# Approximate values from a learned model for known or invented materials

compound	symmetry	case	theory	remark	result
(10-12) Ac2Ti3O9 surface	P-3m1, No. 164	from the bulk band edges	ML-DFT-r2SCAN	-	E_vac − E_VBM 6.42 eV
MgIr6Si4	P-6m2, No. 187	-	ML-DFT-r2SCAN	-	electrical resistivity at 300 K 43.8 μΩ cm
SrPtGaAl2	I4mm, No. 107	-	ML-DFT-r2SCAN	-	K0 82 GPa
Y2ZrN3	C2/m	-	ML-DFT-r2SCAN	-	G-modulus 146 GPa
In0.0625Al0.9375As0.25Sb0.75/In0.0625Al0.9375Sb on ZnS0.125Te0.875(110)	-	-	ML-HSE06 + SOC	this method failed a lab check	barrier height for holes going from In0.0625Al0.9375As0.25Sb0.75 to In0.0625Al0.9375Sb -0.24 eV
Na2InRhS4	R-3m	-	ML-DFT-r2SCAN	-	electronic contribution to the dielectric constant 7.01
MoC5H5Br3	P-1, No. 2	-	ML-r2SCAN+rVV10	-	hole mass 6.3 m0
In0.1875Al0.8125As/GaAs0.4375Sb0.5625 on InP(001)	-	-	ML-HSE06 + SOC	this method failed a lab check	barrier height for electrons going from In0.1875Al0.8125As to GaAs0.4375Sb0.5625 -0.22 eV
a-Al2O3-MgO (29.1 mol% MgO, balance Al2O3)	-	-	ML-r2SCAN with HSE06's shift	a learned potential made the glass; this method failed a lab check	estimated Tauc bandgap Eg 5.28 eV
CsAgThTe3	Cmcm	neutral Te vacancy, Te-rich	ML-r2SCAN+rVV10	-	E_form 2.82 eV
body-centered tetragonal In	-	dilute Ru impurity	ML-DFT-r2SCAN	-	solution enthalpy referenced to the pure solute element 1.27 eV
tetragonal NaBH4	P4_2/nmc, No. 137	nickel dopant on a sodium site (NiNa)	ML-r2SCAN with HSE06 band edges	further charges may be stable	transition level ε(+/0) measured from the VBM 3.53 eV
Na2Cu3Ge4O12	P-1, No. 2	-	ML-r2SCAN+U	-	estimated band gap 2.39 eV
ordered Hg0.5Zn0.5Te	I-42d, No. 122	nitrogen dopant on a tellurium site (NTe), under the most favorable growth conditions for the defect	ML-r2SCAN+rVV10 with HSE06 band edges	further charges may be stable	midgap formation energy 3.11 eV
a-MgO-SiO2-SrO (29 mol% SiO2 and 6 mol% SrO, balance MgO)	-	-	ML-DFT-r2SCAN	a learned potential made the glass	ΔEf -2.94 eV/atom
amorphous Zr48Nb29Ti23 oxide	-	-	ML-r2SCAN+rVV10	a learned potential made the glass	energy of formation -3.33 eV/atom
K(100)/monoclinic Al2O3(100) interface	-	-	ML-r2SCAN+rVV10	this method failed a lab check	work of separation per unit area 0.23 J/m2
SmRh(100)/CuAlS2(101) stack	-	-	ML-r2SCAN+rVV10 with HSE06 band edges	this method failed a lab check; 4f levels left out	Schottky barrier Φn 1.49 eV
a-Se73Sb14Ga13	-	-	ML-DFT-r2SCAN	a learned potential made the glass	static dielectric constant 16.6
single-layer MoSSe (S side down) in contact with Al(111)	-	-	ML-r2SCAN+rVV10	-	unrelaxed work of separation W_sep 0.47 J/m2
(1 0 1) Ta2VPt3 surface	Pmma, No. 51	-	ML-DFT-r2SCAN	-	work function φ 4.51 eV
Ba7Zr(BO3)6	R-3, No. 148	barium-on-oxygen antisite defect (BaO)	ML-r2SCAN with HSE06 band edges	further charges may be stable	transition level ε(0/-) measured from the VBM 4.57 eV
Li3La2Zr3NbTe2O19	P-1, No. 2	-	ML-DFT-r2SCAN	-	K0 127 GPa
CuSiO3	P2_1/m, No. 11	-	ML-r2SCAN+U	-	estimated band gap 2.43 eV